Machine-learning estimates for possibly hypothetical materials (not first-principles results):

When KCoB3O6 [C2221] is calculated with ML-HSE06, on the structure from r²SCAN+U+rVV10, the ε_inf is 2.5. When Sr2Li7CePtW5O22 [P21/m] is calculated with ML-HSE06, the ε_inf is 4.3. When NaWS4 [P1] is calculated with ML-r²SCAN, the r2SCAN high-frequency relative permittivity is 6.0. We ran ML-r²SCAN on BaSrSiS4 [P1] and found that its r2SCAN high-frequency relative permittivity is 4.4. When O2S3 [C2/c] is calculated with ML-HSE06, on the structure from r²SCAN+rVV10, the ε∞ (HSE06) is 3.3. We ran ML-r²SCAN and r²SCAN+rVV10 on Sr2ZnSnAsP17 [Cc] and found that its ε_inf is 9. When ZnCr2O7 [P312] is calculated with ML-r²SCAN, the r2SCAN high-frequency relative permittivity is 3.6. We ran ML-r²SCAN and r²SCAN+rVV10 on CsBa7Y14TaS31 [P-1] and found that its ε_inf is 5.2. We ran ML-r²SCAN on CsVN2 [Cmce] and found that its ε_inf is 6.3. When Li3VO4 [Pc] is calculated with ML-HSE06, the ε_inf is 2.9. We ran ML-r²SCAN on MgSi2B6O14 [Fd-3m] and found that its r2SCAN high-frequency relative permittivity is 2.8. When K3Rb9Sb3AsF24 [R-3m] is calculated with ML-HSE06, the ε_inf is 2.0. We ran ML-HSE06 on AlGa9B21Sb28P3 [P21/c] and found that its ε_inf is 12. When GeAs4Se8 [F-43m] is calculated with ML-r²SCAN, the r2SCAN high-frequency relative permittivity is 14. We ran ML-r²SCAN+U and HSE06 on HfZrTiSnAu4O10 [Cm] and found that its ε_inf is 5.6. When Zr2V6Si5H2O30 [R3] is calculated with ML-r²SCAN, the r2SCAN high-frequency relative permittivity is 3.3. We ran ML-r²SCAN on pyrochlore Y2Pt2O7 and found that its ε_inf is 6.4. We ran ML-r²SCAN on Ra2InNbO6 [Fm-3m] and found that its r2SCAN high-frequency relative permittivity is 4.6. When KInBiSb2P [Pnma] is calculated with ML-r²SCAN, the ε_inf is 13. When Ca6AlAs5 [P63/mcm] is calculated with ML-r²SCAN, the ε_inf is 7.7. We ran ML-r²SCAN and r²SCAN+rVV10 on KHgTlTe [F-43m] and found that its ε_inf is 11. We ran ML-r²SCAN and r²SCAN+rVV10 on CdB2Te4 [I-4] and found that its ε_inf is 9. We ran ML-r²SCAN and r²SCAN+rVV10 on NaGaBr4 [P212121] and found that its ε_inf is 3.1. When MnSnVF6 [P1] is calculated with ML-r²SCAN+U+rVV10 and HSE06, the ε_inf is 2.7. When LaEu2Mn2Se2OF5 [I4/mmm] is calculated with ML-r²SCAN and HSE06, the ε_inf is 4.4. When Cs3Y3HfS8 [R-3m] is calculated with ML-HSE06, the ε_inf is 4.5. When NaLiS5O16 [C2/c] is calculated with ML-HSE06, the ε_inf is 2.2. When ordered Cd0.8Mg0.2Te [R3m] is calculated with ML-r²SCAN and r²SCAN+rVV10, the ε_inf is 6.8. We ran ML-r²SCANh on SrTa2As2O9 [R-3m] and found that its ε_inf is 3.8. We ran ML-HSE06 on KPbBr3 [Pnma] and found that its ε_inf is 3.8. When Cu2Sn3Nb2O12 [P-1] is calculated with ML-HSE06, the ε_inf is 4.5. We ran ML-r²SCAN on ZnScAlO4 [Imma] and found that its ε_inf is 3.8.